Estimates for ideal, clean interfaces

1. ScPdSb (110)/Ca2Nb2O7 (110): ML-r2SCAN+rVV10 separation work 0.96 J m⁻²
2. hexagonal Co (0001)/LaRh (010): ML-r2SCAN+rVV10 separation work 2.57 J m⁻²
3. Pm-3m RuAl(110) on Pm-3m YAg(110): ML-r2SCAN+rVV10 separation work 3.28 J m⁻²
4. ZrTe (11-20)/Mg3Sb2 (0001): ML-r2SCAN+rVV10 (remark: this method failed a lab check: work of separation) separation work 0.99 J m⁻²
5. Ta (110) in contact with tugarinovite-structured MoO2 (010): ML-r2SCAN+rVV10 (remark: this method has passed no lab check, and failed one on pairs that react) ideal work of separation (W_sep) 3.86 J m⁻²
6. ThNi2 (10-10)/AgI (110): ML-r2SCAN+rVV10 (remark: this method failed a lab check: work of separation) separation work 1.67 J m⁻²
7. Mo (100)/Y2BiO2 (001): ML-r2SCAN+rVV10 separation work 2.72 J m⁻²
8. WN (0001)/SiC (110) [F-43m]: ML-r2SCAN+rVV10 (remark: this method failed a lab check: work of separation) separation work 4.51 J m⁻²
9. Pnnm Zr2Se(010) on Pm-3m AuZn(100): ML-r2SCAN+rVV10 separation work 2.69 J m⁻²
10. P42/mnm MoO2(101) on Cmcm Nb2B3(010): ML-r2SCAN+rVV10 separation work 3.52 J m⁻²
11. MoC (10-10)/wurtzite CuI (11-20): ML-r2SCAN+rVV10 (remark: this method failed a lab check: work of separation) separation work 1.23 J m⁻²
12. Fm-3m TbTe(100) on I-4 ZnAl2Te4(100): ML-r2SCAN+rVV10 (remark: this method failed a lab check: work of separation) separation work 0.54 J m⁻²